These calculated values have been blurred a little, so none is exact

crystal  space group  case  functional  remark  result
orthorhombic hafnium oxide  Pca2_1, orthorhombic  La interstitial migration, polar orthorhombic, charge state +3  approximate DFT-r2SCAN  In r2SCAN a form with the displaced host atom further from the guest, or the host further rearranged, lies up to 0.3 eV below the lowest compact form; The r2SCAN search in 96 sites also met a path whose top is at only about 2.9 eV  E_m along [0 0 1] 2.81 eV
monoclinic IGZO  P2/m, monoclinic  S interstitial migration, ordered crystalline, charge state +2  approximate DFT-HSE06  -  E_m along [0 1 0] 1.67 eV
hexagonal silicon carbide  P6_3mc, hexagonal  vacancy-mediated Te diffusion on the Si sublattice, 4H, charge state +1, unpaired electrons: 1  approximate DFT-r2SCAN  -  migration energy barrier E_m parallel to the (0 0 1) plane 5.32 eV
cubic boron nitride  F-43m, cubic  In interstitial migration, zinc-blende, charge state +1  approximate DFT-r2SCAN  -  migration barrier in all three dimensions 6.17 eV
tetragonal tin monoxide  P4/nmm, tetragonal  Cl interstitial migration, tetragonal, charge state -1  approximate DFT-r2SCAN  -  migration energy barrier E_m parallel to the (0 0 1) plane 0.31 eV
gallium arsenide  -  Hf interstitial migration, charge state +1, unpaired electrons: 3  approximate DFT-HSE06  The search reached its limit of time before it had tried every likely hop, so a lower path is likelier than usual; If the spin changes on the way, to 1 unpaired electrons, the barrier in r2SCAN could be as low as 0.88 eV  migration barrier in all three dimensions 1.99 eV
gallium phosphide  -  Zr interstitial migration, charge state +1, unpaired electrons: 3  approximate DFT-r2SCAN  If the spin changes on the way, to 1 unpaired electrons, the barrier in r2SCAN could be as low as 1.49 eV; If the spin changes on the way, to 1 unpaired electrons, the barrier in HSE06 could be as low as 1.59 eV  migration barrier in all three dimensions 2.08 eV
BeO  P63mc  Ag migration by the interstitial mechanism, wurtzite, charge 0, unpaired electrons: 1  approximate DFT-r2SCAN  -  migration energy barrier E_m parallel to the (0 0 1) plane 1.59 eV
tetragonal germanium dioxide  P4_2/mnm, tetragonal  Zn interstitial migration, rutile, charge state +2  approximate DFT-r2SCAN  -  E_m along [0 0 1] 0.02 eV
tetragonal strontium titanate  I4/mcm, tetragonal  F interstitial migration, tetragonal, charge state +1  approximate DFT-r2SCAN  r2SCAN's barrier changed by +0.56 eV from the smaller supercell to the larger, so it may not be converged in the cell's size; At the highest saddle the closed shell isn't the lowest electronic state  migration barrier in all three dimensions 3.15 eV
cubic zinc sulfide  F-43m, cubic  vacancy-mediated Se diffusion on the S sublattice, zinc-blende, charge state 0  approximate DFT-r2SCAN  The r2SCAN search in 64 sites also met a path whose top is at only about 2.9 eV; The lowest form's or the saddle's largest moves, in the smaller cell and then in HSE06, add up to over 0.8 Å, so HSE06's value is less sure  migration barrier in all three dimensions 2.73 eV
trigonal lanthanum oxide  P-3m1, trigonal  vacancy-mediated Sc diffusion on the La sublattice, hexagonal, charge state -3  approximate DFT-r2SCAN  -  migration energy barrier E_m parallel to the (0 0 1) plane 1.46 eV
rhombohedral alumina  R-3c, rhombohedral  vacancy-mediated Mg diffusion on the Al sublattice, corundum, charge state -4  approximate DFT-r2SCAN  1 of the search's elastic bands or relaxations gave no result, which could hide a lower path; The guest and the vacancy have formal charges of one sign, so they may repel, and be kept together only by the definition  migration energy barrier E_m parallel to the (0 0 1) plane 2.42 eV
tetragonal zirconium silicate  I4_1/amd, tetragonal  N interstitial migration, zircon-type, charge state +3  approximate DFT-HSE06  -  migration barrier in all three dimensions 2.34 eV
molybdenum  -  vacancy-mediated Si diffusion on the Mo sublattice  approximate DFT-r2SCAN  -  migration barrier in all three dimensions 1.4 eV
hexagonal cobalt  P6_3/mmc, hexagonal  vacancy-mediated Mn diffusion on the Co sublattice, hcp  approximate DFT-r2SCAN  -  migration barrier in all three dimensions 0.74 eV
ZnTe  F-43m  Cr migration by the interstitial mechanism, zinc-blende, charge +1, unpaired electrons: 5  approximate DFT-r2SCAN  -  migration barrier in all three dimensions 0.28 eV
cubic indium oxide  Ia-3, cubic  B interstitial migration, bixbyite, charge state +3  approximate DFT-r2SCAN  -  migration barrier in all three dimensions 1.18 eV
zinc selenide  -  Cr interstitial migration, charge state +1, unpaired electrons: 5  approximate DFT-r2SCAN  -  migration barrier in all three dimensions 0.57 eV
cubic carbon  Fd-3m, cubic  Cl interstitial migration, diamond-cubic, charge state +1  approximate DFT-r2SCAN  -  migration barrier in all three dimensions 1.33 eV
tetragonal titanium dioxide  P4_2/mnm, tetragonal  Be interstitial migration, rutile, charge state +2  approximate DFT-r2SCAN  -  E_m along [0 0 1] 1.29 eV
hexagonal tungsten diselenide  P6_3/mmc, hexagonal  Al interstitial migration, bulk 2H, charge state +1  approximate DFT-HSE06  -  migration energy barrier E_m parallel to the (0 0 1) plane 1.54 eV
cubic cobalt disilicide  Fm-3m, cubic  vacancy-mediated vanadium diffusion on the Co sublattice, fluorite-type  approximate DFT-r2SCAN  The search reached its limit of time before it had tried every likely hop, so a lower path is likelier than usual  migration barrier in all three dimensions 2.55 eV
cubic yttrium oxide  Ia-3, cubic  vacancy-mediated F diffusion on the O sublattice, bixbyite, charge state +1  approximate DFT-HSE06  -  migration barrier in all three dimensions 2.29 eV